| formula | space group | case | functional | remark | result |
|---|---|---|---|---|---|
| WZrSi2 | P4/mbm | (201) face | ML-DFT (r2SCAN) | - | surface formation energy 1.9 J/m^2 |
| Sn2AlSr2 | Cmmm | - | ML-DFT (r2SCAN) | - | formation energy per atom -0.5 eV per atom |
| Hg6As3Br2Cl | Pnma | - | ML-r²SCAN+rVV10 | - | formation energy per atom -0.3 eV per atom |
| Ge2P2S6 | P21/c | - | ML-hybrid DFT (HSE06) | - | predicted electronic band gap 2.8 eV |
| melt-quenched amorphous Sc2O3-Y2O3-SiO2 (29.1 mol% SiO2 and 17.9 mol% Y2O3, balance Sc2O3) | - | - | ML-hybrid DFT (HSE06) | a learned potential made the glass | predicted gap with tail states 5.3 eV |
| Ag2SrTe2 | Pnma | (001) face, from the bulk band edges | ML-hybrid DFT (HSE06) | - | ionisation energy 4.6 eV |
| Cd2SrRb2S4 | C2/m | - | ML-r²SCAN+rVV10 | - | hole mass 1.4 mₑ |
| Sc3B3N | P-3m1 | (10-12) face | ML-DFT (r2SCAN) | - | surface formation energy 2.0 J/m^2 |
| AlN(000-1)/YPt2 interface | - | - | ML-DFT (r2SCAN) | - | γ_int 1.5 J/m^2 |
| AlCuPtZr | F-43m | - | ML-hybrid DFT (HSE06) | - | predicted electronic band gap 0.0 eV |
| chalcopyrite magnesium germanium arsenide | - | oxygen incorporated on the arsenic sublattice, at the defect's most favorable μ limit | ML-r²SCAN with HSE06 band edges | further charges may be stable | defect formation enthalpy with the Fermi energy at midgap 2.7 eV |
| melt-quenched amorphous Te76B24 | - | - | ML-r²SCAN with HSE06's shift | a learned potential made the glass; this method failed a lab check | predicted Tauc bandgap Eg 0.9 eV |
| amorphous Sn54In18Si17Ni11 oxide | - | - | ML-DFT (r2SCAN) | a learned potential made the glass | total dielectric constant (electronic + ionic) 13 |
| BeY2O4 | Pnma | - | ML-DFT (r2SCAN) | - | hole mass 2.5 mₑ |
| Ca2ZrTiSi2O10 | P-1 | F on O's site, in the growth that favours it most | ML-r²SCAN with HSE06 band edges | further charges may be stable | defect formation enthalpy with the Fermi energy at midgap -0.8 eV |
| BaGe(PO4)2 | C2/m | (001) surface, from the bulk band edges | ML-hybrid DFT (HSE06) | - | ionisation energy 4.9 eV |
| Ge in Co at 900 K | - | - | ML-DFT (r2SCAN) | - | grain boundary segregation free energy -0.3 eV |
| MgS0.75Se0.0625Te0.1875/In0.125Al0.375Ga0.5As0.1875Sb0.8125 heterojunction on InP(001) | - | - | ML-HSE06 with spin–orbit coupling | this method failed a lab check | CBO (In0.125Al0.375Ga0.5As0.1875Sb0.8125 − MgS0.75Se0.0625Te0.1875) -0.1 eV |
| SnHgZn2Se3Te | Cm | tellurium vacancy defect, at the defect's most favorable μ limit | ML-r²SCAN with HSE06 band edges | further charges may be stable | defect formation enthalpy with the Fermi energy at midgap 1.4 eV |
| melt-quenched amorphous As41Sb27Te20S12 | - | - | ML-r²SCAN+rVV10 | a learned potential made the glass | tensile modulus 25 GPa |
| K-ended KMgF3(001)/Ni(111) interface | - | - | ML-r²SCAN+rVV10 | this method failed a lab check | reversible work per unit area to separate the interface into two free surfaces 0.3 J/m^2 |
| Sb2Te3 monolayer/As(01-12) interface | - | - | ML-r²SCAN+rVV10 with HSE06 band edges | this method failed a lab check | n-type Schottky barrier 0.0 eV |
| CuGa4Fe | I4/mcm | - | ML-DFT (r2SCAN) | - | electron-phonon resistivity at 300 K 63 μΩ cm |
| Ta(110) on LaInO3(100) (orthorhombic perovskite structure) | - | - | ML-r²SCAN+rVV10 with HSE06 band edges | - | n-type Schottky barrier 0.7 eV |
| Y5LaP6 | C2/m | - | ML-hybrid DFT (HSE06) | - | predicted electronic band gap 0.0 eV |
| melt-quenched amorphous Si61Ni20Zr15Mg4 | - | - | ML-DFT (r2SCAN) | a learned potential made the glass | density (d) 5.0 g/cm^3 |
| amorphous Zn44W26Si19Ge11 oxide | - | - | ML-r²SCAN+rVV10 | a learned potential made the glass | density (d) 5.0 g/cm^3 |
| Al0.5Ga0.5P/Al0.75Ga0.25P on GaAs(110) | - | - | ML-HSE06 with spin–orbit coupling | this method failed a lab check | VBO (Al0.5Ga0.5P − Al0.75Ga0.25P) 0.1 eV |
| Cu4Fe6Se2S3Br10 | Fmmm | - | ML-r²SCAN+rVV10 | - | modulus of rigidity (G) 15 GPa |
| LaInO3(010)/Sn(100) interface | - | - | ML-r²SCAN+rVV10 with HSE06 band edges | - | n-type Schottky barrier 1.6 eV |
| TlBS2 | P4322 | - | ML-hybrid DFT (HSE06) | - | predicted electronic band gap 2.7 eV |
| Rb2KH9Se6O18 | C2/m | - | ML-DD-r²SCANH with spin-orbit coupling | - | predicted electronic band gap 7.6 eV |